Surrogate-model predictions

When the HfTe5(010)/Pt2Si(101) interface is calculated with estimated r2SCAN+rVV10, the separation work is 0.87 J/m^2. When the TaB(001)/LaBi(100) interface is calculated with estimated r2SCAN+rVV10, the separation work is 1.73 J/m^2. We ran estimated r2SCAN+rVV10 on the ZrTe2(0001)/PdAs2(110) interface and found that its separation work is 0.43 J/m^2. When the PtCoO2(0001)/MgPdF6(0001) interface is calculated with estimated r2SCAN+rVV10 (remark: this method failed a lab check: work of separation), the separation work is 4.17 J/m^2. When Sb(0001) on TiSi2(010) (C54 structure) is calculated with estimated r2SCAN+rVV10 (remark: this method has passed no lab check, and failed one on pairs that react), the ideal work of separation (W_sep) is 0.96 J/m^2. When the Nb3Ge(110)/Pd7Se4(010) interface is calculated with estimated r2SCAN+rVV10, the separation work is 4.58 J/m^2. When the CoSi(111)/LaRh2(111) interface is calculated with estimated r2SCAN+rVV10, the separation work is 3.69 J/m^2. When Tl(0001) bonded to BaO-terminated BaTiO3(001) is calculated with estimated r2SCAN+rVV10 (remark: this method failed a lab check: a work of adhesion's change between two substrates), the ideal work of separation (W_sep) is 0.42 J/m^2. When the AgScO2(01-12)/In2Ge2O7(010) interface is calculated with estimated r2SCAN+rVV10, the separation work is 1.35 J/m^2. When the Sr2PdO3(001)/HoN(100) interface is calculated with estimated r2SCAN+rVV10, the separation work is 1.3 J/m^2. When the LaGa2(0001)/Ru(10-10) interface is calculated with estimated r2SCAN+rVV10, the separation work is 3.89 J/m^2. When Pm-3m CoGa(110) on Pm-3m HoTl(100) is calculated with estimated r2SCAN+rVV10, the separation work is 3.01 J/m^2. When the SrRuO3(100)/Fe(110) interface is calculated with estimated r2SCAN+rVV10, the separation work is 2.57 J/m^2. We ran estimated r2SCAN+rVV10 on the ZrC(100)/W5Si3(100) interface and found that its separation work is 3.28 J/m^2. When the MoP(10-10)/Nd2O3(01-11) interface is calculated with estimated r2SCAN+rVV10 (remark: this method failed a lab check: work of separation), the separation work is 1.11 J/m^2. When the Ti2N(110)/Ca3SiO(100) interface is calculated with estimated r2SCAN+rVV10 (remark: this method failed a lab check: work of separation), the separation work is 1.96 J/m^2.